Surrogate-model predictions

ML-r²SCAN+rVV10 run on Hf(0001)/Ni2Si(210) (remark: this method has passed no lab check, and failed one on pairs that react) finished: work of separation = 4.38 J/m²
ML-r²SCAN+rVV10 run on Fm-3m Be2C(111) on P63/mmc InSe(0001) finished: work of separation = 0.32 J/m²
ML-r²SCAN+rVV10 run on AuSn4(010) on HfRu(110) finished: work of separation = 2.57 J/m²
ML-r²SCAN+rVV10 run on Pm-3m ZrRu(111) on P-3m1 Nd2O3(0001) (remark: this method failed a lab check: work of separation) finished: work of separation = 1.97 J/m²
ML-r²SCAN+rVV10 run on Ir2Si(010) on Mg(10-10) finished: work of separation = 3.11 J/m²
ML-r²SCAN+rVV10 run on RuAl(110) on Sn-ended Ti2SnC(0001) (211 MAX structure) (remark: this method has passed no lab check, and failed one on pairs that react) finished: work of separation = 3.05 J/m²
ML-r²SCAN+rVV10 run on Pm-3m AuZn(110) on I4/mcm Nb5Ge3(211) finished: work of separation = 2.84 J/m²
ML-r²SCAN+rVV10 run on TiN(100) on PtS(110) (remark: this method failed a lab check: work of separation) finished: work of separation = 1.56 J/m²
ML-r²SCAN+rVV10 run on NbRu(110) on ScPdSb(100) (remark: this method failed a lab check: work of separation) finished: work of separation = 2.75 J/m²
ML-r²SCAN+rVV10 run on NiB(010) on KTaO3(110) (remark: this method failed a lab check: work of separation) finished: work of separation = 0.82 J/m²
ML-r²SCAN+rVV10 run on NiSb(10-10) on NaLuS2(10-14) (remark: this method failed a lab check: work of separation) finished: work of separation = 0.42 J/m²
ML-r²SCAN+rVV10 run on Fm-3m La(111) on P63mc ZnO(10-10) (remark: this method failed a lab check: work of separation) finished: work of separation = 2.34 J/m²
ML-r²SCAN+rVV10 run on 4H SiC(10-10) on NaI(100) finished: work of separation = 0.46 J/m²
ML-r²SCAN+rVV10 run on Al3Sc(111)/C54-structured TiSi2(001) (remark: this method has passed no lab check, and failed one on pairs that react) finished: work of separation = 2.87 J/m²
ML-r²SCAN+rVV10 run on Sr(0001) on Ta2Te3(20-1) finished: work of separation = 1.35 J/m²
ML-r²SCAN+rVV10 run on WTe2(001) on NiBr2(0001) (remark: this method failed a lab check: work of separation) finished: work of separation = 0.27 J/m²